Estimates for ideal, clean interfaces

ML-r2SCAN+rVV10 predicts that Pd₄S(100) on top of TiS₃(001) (remark: this method failed a lab check: work of separation) has a work of separation (WoS) of 1.31 J m-2. ML-r2SCAN+rVV10 predicts that CuCl(100) on top of La₂Sn₂O₇(100) has a work of separation (WoS) of 1.78 J m-2. ML-r2SCAN+rVV10 gives Zr₂Se(100) on top of ZrSi(010) a work of separation (WoS) of 1.82 J m-2. ML-r2SCAN+rVV10 predicts that Pbcn Mo2C(111) on P4/mmm K2PdCl4(001) (remark: this method failed a lab check: work of separation) has a work of separation (WoS) of 1.84 J m-2. ML-r2SCAN+rVV10 predicts that P4132 Nb3Al2C(110) on R-3m SrCN2(01-12) (remark: this method failed a lab check: work of separation) has a work of separation (WoS) of 1.11 J m-2. ML-r2SCAN+rVV10 gives TmMg(100) on top of BeAl₂O₄(101) (remark: this method failed a lab check: work of separation) a work of separation (WoS) of 2 J m-2. ML-r2SCAN+rVV10 predicts that Cr₅B₃(101) on top of Nb₂C(100) has a work of separation (WoS) of 5.29 J m-2. ML-r2SCAN+rVV10 predicts that ZrB₂(10-11) on top of MgAl₂C₂(0001) (remark: this method failed a lab check: work of separation) has a work of separation (WoS) of 2.27 J m-2. ML-r2SCAN+rVV10 predicts that Co₂MnSi(110) on top of NaCl(110) (remark: this method failed a lab check: work of separation) has a work of separation (WoS) of 0.65 J m-2. ML-r2SCAN+rVV10 predicts that NiB(110) on top of NbRh₃(100) has a work of separation (WoS) of 4.29 J m-2. ML-r2SCAN+rVV10 gives Ccce AuSn4(010) on P-3m1 NiTe2(0001) a work of separation (WoS) of 0.53 J m-2. ML-r2SCAN+rVV10 predicts that Cmcm Hf3AlN(001) on P-4m2 AlInAs2(112) [zincblende (110)] (remark: this method failed a lab check: work of separation) has a work of separation (WoS) of 2.08 J m-2.